Machine-learning estimates, not calculations

{"compound": "alpha-aluminium oxide", "space_group": "R-3c, No. 167", "system": "complex of a silicon-for-oxygen substitution and a zirconium-for-aluminum substitution (Si_O–Zr_Al)", "method": "estimated HSE06", "E_b for Si_O⁺ + Zr_Al⁺ ⇌ (Si_O-Zr_Al)²⁺ (positive if bound) [eV]": 0.37}
{"compound": "wurtzite GaN", "space_group": "P63mc", "system": "Cl on N's site next to S on N's site", "method": "ML-predicted HSE06", "E_b for Fermi energy at mid-gap (positive if bound) [eV]": -0.86}
{"compound": "monoclinic gallia", "system": "complex of a tungsten-for-gallium substitution and an yttrium-for-gallium substitution (W_Ga–Y_Ga)", "method": "surrogate HSE06", "E_b for W_Ga⁺ + Y_Ga⁰ ⇌ (W_Ga-Y_Ga)⁺ (positive if bound) [eV]": 0.06}
{"compound": "bixbyite In2O3", "space_group": "Ia-3", "system": "I on O's site next to interstitial K", "method": "ML-predicted HSE06", "E_b for I_O³⁺ + K_i⁺ ⇌ (I_O-K_i)⁴⁺ (positive if bound) [eV]": -0.85}
{"compound": "rhombohedral lanthanum aluminum oxide", "space_group": "R-3c, No. 167", "system": "complex of a potassium-for-aluminum substitution and a molybdenum-for-lanthanum substitution (K_Al–Mo_La)", "method": "ML-estimated HSE06", "E_b for neutral pair from neutral constituents (positive if bound) [eV]": 4.55}
{"compound": "hexagonal germanium oxide", "system": "complex of a nitrogen-for-oxygen substitution and a scandium-for-germanium substitution (N_O–Sc_Ge)", "method": "ML-predicted HSE06", "E_b for Fermi level at the host's own trapped hole's level (positive if bound) [eV]": 2.4}
{"compound": "2H-molybdenum(IV) sulfide", "system": "complex of a nickel-for-molybdenum substitution and a tungsten-for-molybdenum substitution (Ni_Mo–W_Mo)", "method": "estimated HSE06", "E_b for Ni_Mo⁰ + W_Mo⁰ ⇌ (Ni_Mo-W_Mo)⁰ (positive if bound) [eV]": -0.15}
{"compound": "cubic gallium(III) arsenide", "system": "complex of a gallium monovacancy and a fluorine interstitial defect (V_Ga–F_i)", "method": "ML-HSE06", "remark": "shallow levels aren't counted", "(2-/-) defect level above the top of the valence band [eV]": 0.57}
{"compound": "zinc-blende indium(III) phosphide", "space_group": "F-43m, No. 216", "system": "lutetium diffusing interstitially, +3 charge state", "method": "estimated r2SCAN", "migration barrier [eV]": 1.55}
{"compound": "zinc-blende SiGe", "space_group": "F-43m, No. 216", "system": "complex of a nitrogen-for-silicon substitution and an oxygen interstitial defect (N_Si–O_i), alloy with ordered site occupancy", "method": "ML-HSE06", "remark": "shallow levels aren't counted", "(0/+) defect level above the top of the valence band [eV]": 0.35}
{"compound": "diamond (carbon)", "system": "complex of a substitutional bismuth impurity and a hydrogen interstitial defect (Bi_C–H_i)", "method": "estimated HSE06", "remark": "shallow levels aren't counted", "(-/0) defect level above the top of the valence band [eV]": 5.01}
{"compound": "4H-carborundum", "space_group": "P63mc, No. 186", "system": "rhenium diffusing interstitially, +1 charge state", "method": "surrogate HSE06", "migration barrier [eV]": 3.07}
{"compound": "polar orthorhombic hafnium dioxide", "space_group": "Pca21, No. 29", "system": "complex of a barium-for-hafnium substitution and a copper-for-hafnium substitution (Ba_Hf–Cu_Hf)", "method": "ML-predicted HSE06", "E_b for Ba_Hf⁰ + Cu_Hf⁰ ⇌ (Ba_Hf-Cu_Hf)⁰ (positive if bound) [eV]": 1.84}
{"compound": "antiferrodistortive strontium titanium oxide", "system": "complex of a boron-for-strontium substitution and a boron-for-strontium substitution (B_Sr–B_Sr)", "method": "estimated HSE06", "E_b for B_Sr⁰ + B_Sr⁰ ⇌ (B_Sr-B_Sr)⁰ (positive if bound) [eV]": 0.67}
{"compound": "GaP", "space_group": "F-43m", "system": "As migration by the interstitial mechanism, zinc-blende, charge +3", "method": "estimated HSE06", "migration barrier [eV]": 1.52}
{"compound": "cubic boron nitride", "system": "complex of a beryllium-for-boron substitution and an oxygen interstitial defect (Be_B–O_i)", "method": "ML-estimated HSE06", "remark": "shallow levels aren't counted", "(3-/-) defect level above the top of the valence band [eV]": 5.01}
{"compound": "2H-tungsten(IV) selenide", "space_group": "P63/mmc, No. 194", "system": "complex of a titanium-for-tungsten substitution and an iron interstitial defect (Ti_W–Fe_i)", "method": "surrogate HSE06", "E_b for Fermi energy at the valence band edge (positive if bound) [eV]": 1.04}
{"compound": "AlN", "space_group": "P63mc", "system": "Te migration by the vacancy mechanism, wurtzite, on N's site, paired with a vacancy of N, charge +4", "method": "ML-HSE06", "migration barrier [eV]": 3.81}
{"compound": "HfZrO4 (hafnium zirconate)", "space_group": "Pc, No. 7", "system": "complex of a selenium-for-oxygen substitution and an yttrium-for-zirconium substitution (Se_O–Y_Zr), alloy with ordered site occupancy", "method": "ML-estimated HSE06", "remark": "shallow levels aren't counted", "(+/3+) defect level above the top of the valence band [eV]": 1.34}
{"compound": "α-quartz silicon dioxide", "system": "complex of a magnesium-for-silicon substitution and a silicon monovacancy (Mg_Si–V_Si)", "method": "ML-predicted HSE06", "E_b for Mg_Si⁻ + V_Si⁰ ⇌ (Mg_Si-V_Si)⁻ (positive if bound) [eV]": 2.79}
{"compound": "c-elemental silicon", "system": "complex of a substitutional oxygen impurity and a sodium interstitial defect (O_Si–Na_i)", "method": "ML-HSE06", "remark": "shallow levels aren't counted", "(0/+) defect level above the top of the valence band [eV]": 0.66}
{"compound": "c-boron monoarsenide", "system": "complex of a silicon-for-boron substitution and a tantalum-for-boron substitution (Si_B–Ta_B)", "method": "ML-predicted HSE06", "E_b for Si_B⁺ + Ta_B⁰ ⇌ (Si_B-Ta_B)⁺ (positive if bound) [eV]": 0.15}
{"compound": "cubic cadmium(II) telluride", "system": "complex of an antimony-for-cadmium substitution and a tellurium monovacancy (Sb_Cd–V_Te)", "method": "ML-estimated HSE06", "remark": "shallow levels aren't counted", "(+/3+) defect level above the top of the valence band [eV]": 0.56}
{"compound": "beta-trisilicon tetranitride", "system": "complex of a carbon-for-nitrogen substitution and a carbon-for-nitrogen substitution (C_N–C_N)", "method": "ML-HSE06", "remark": "shallow levels aren't counted", "(2-/-) defect level above the top of the valence band [eV]": 3.02}
{"compound": "CaF2", "space_group": "Fm-3m", "system": "Ga on Ca's site next to Hf on Ca's site", "method": "ML-predicted HSE06", "remark": "shallow levels aren't counted", "(-/0) defect level above the top of the valence band [eV]": 8.17}
{"compound": "orthorhombic yttrium trifluoride", "space_group": "Pnma, No. 62", "system": "diffusion of fluorine-site arsenic via fluorine vacancies, -1 charge state", "method": "ML-estimated r2SCAN", "migration barrier [eV]": 1.52}
{"compound": "bixbyite scandium(III) oxide", "space_group": "Ia-3, No. 206", "system": "tantalum diffusing interstitially, +3 charge state", "method": "surrogate r2SCAN", "migration barrier [eV]": 2.16}
{"compound": "Al", "space_group": "Fm-3m", "system": "Hf migration by the vacancy mechanism, fcc, on Al's site, paired with a vacancy of Al", "method": "ML-estimated r2SCAN", "migration barrier [eV]": 1.67}
{"compound": "MgO", "space_group": "Fm-3m", "system": "Ga on Mg's site next to S on O's site", "method": "ML-estimated HSE06", "E_b for Ga_Mg⁺ + S_O²⁺ ⇌ (Ga_Mg-S_O)³⁺ (positive if bound) [eV]": -0.61}
{"compound": "hexagonal lanthanum(III) oxide", "space_group": "P-3m1, No. 164", "system": "complex of a chlorine-for-oxygen substitution and a fluorine interstitial defect (Cl_O–F_i)", "method": "ML-estimated HSE06", "remark": "shallow levels aren't counted", "(2-/-) defect level above the top of the valence band [eV]": 5.16}
{"compound": "zinc-blende gallium(III) antimonide", "space_group": "F-43m, No. 216", "system": "diffusion of gallium-site tungsten via gallium vacancies, +1 charge state", "method": "ML-predicted HSE06", "migration barrier [eV]": 2.01}
{"compound": "cuprite dicopper oxide", "space_group": "Pn-3m, No. 224", "system": "beryllium diffusing interstitially, +2 charge state", "method": "ML-estimated HSE06", "migration barrier [eV]": 0.66}